Estimated by a model fitted to DFT

| crystal | symmetry | system | functional | result |
|---|---|---|---|---|
| monoclinic HfO2 | - | Al_Hf-Lu_Hf complex | surrogate HSE06 | defect-pair binding energy for Al_Hf(-1) + Lu_Hf(-1) → Al_Hf–Lu_Hf(-2) -0.01 eV |
| wurtzite gallium(III) nitride | - | pair made of a vanadium interstitial defect and Be replacing Ga | estimated DFT-HSE06 | pair binding energy (energy released on pairing) for Fermi level at the valence band maximum 2.33 eV |
| zincite (ZnO) | - | C substituting for O adjacent to the Li interstitial | ML-predicted HSE06 | fixed-charge binding energy for C_O(+2) + Li_i(+1) → C_O–Li_i(+3) -0.56 eV |
| zinc-blende GaP | F-43m | complex of substitutional Ca on the Ga sublattice and Sn on the Ga site | ML-estimated HSE06 | binding energy of the complex formed via Ca_Ga(-1) + Sn_Ga(+1) → Ca_Ga–Sn_Ga(0) 0.32 eV |
| α-quartz SiO2 | - | complex of substitutional Ca on the Si sublattice and the Si vacancy | ML-HSE06 | charge-conserving binding energy for Ca_Si(-2) + v_Si(0) → Ca_Si–v_Si(-2) 2.96 eV |
| InGaZnO4 | P2/m | Ca_Ga-Si_Ga pair, an ordered alloy | surrogate HSE06 | binding energy for E_F pinned at the valence band's top 0.19 eV |
| diamond cubic Si | Fd-3m | In_Si-Zn_Si pair | estimated HSE06 | binding energy (positive if they attract) (In_Si(0) + Zn_Si(+1) → In_Si–Zn_Si(+1)) 1.47 eV |
| 4H-SiC | - | complex of Ti at a Si site and a Na_i interstitial | surrogate HSE06 | complex binding energy for total charge +1 0.35 eV |
| rutile TiO2 | - | P-on-Ti substitution as a nearest neighbour of Sr at a site normally held by Ti | ML-HSE06 | pair binding energy at total charge -1 0.53 eV |
| zinc-blende GaAs | - | Ba on the Ga site next to Sn on the Ga site | ML-HSE06 | binding energy (positive if they attract) (Ba_Ga(+1) + Sn_Ga(+1) → Ba_Ga–Sn_Ga(+2)) -0.1 eV |
| bulk hexagonal BN | - | complex of one Mg atom in place of a host B atom and the V_N defect at nearest-neighbour separation | ML-predicted HSE06 | neutral binding energy 6 eV |
| HfZrO4 | Pc | first-neighbour pair formed by Y on the Zr sublattice and the Cu_i defect, an ordered alloy | ML-predicted HSE06 | binding energy with pair and constituents neutral 4.66 eV |